Machine-learning estimates, not calculations

We ran ML-HSE06 hybrid DFT on the iron-beryllium pair (Fe_{i}–Be_{i}) in polar orthorhombic HfO2 (Pca21, orthorhombic) and found that its binding energy (positive if they attract) (Be_i(+2) + Fe_i(+4) → Be_i–Fe_i(+6)) is -1.05 eV.
We ran ML-predicted HSE06 hybrid DFT on the manganese-lithium pair (Mn_{i}–Li_{i}) in h-BN and found that its binding energy (positive if they attract) (Li_i(-1) + Mn_i(0) → Li_i–Mn_i(-1)) is 1.6 eV.
We ran ML-HSE06 hybrid DFT on Be on Al's site next to N on O's site in theta-Al2O3 (C2/m) and found that its binding energy (positive if they attract) (Be_Al(-1) + N_O(+1) → Be_Al–N_O(0)) is 1.11 eV.
When the zirconium-boron pair (ZrGa–BGa) in beta-Ga2O3 (C2/m, monoclinic) is calculated with estimated HSE06 hybrid DFT, the binding energy (positive if they attract) (B_Ga(+1) + Zr_Ga(+1) → B_Ga–Zr_Ga(+2)) is -0.1 eV.